Surrogate-model predictions

surrogate r2SCAN+rVV10 gives a hexagonal Ta2GaC(0001)/rhombohedral B6As(01-12) junction (remark: this method failed a lab check: work of separation) a work of separation of 4.51 J/m².
surrogate r2SCAN+rVV10 gives a Td-TaIrTe4(001)/face-centered cubic Ag(111) junction a work of separation of 0.86 J/m².
surrogate r2SCAN+rVV10 gives a cubic BaMoO3(110)/tetragonal YSi2(103) junction a work of separation of 1.15 J/m².
surrogate r2SCAN+rVV10 predicts that a fcc Pd(110)/cubic Ba3SnO(100) junction has a work of separation of 3.12 J/m².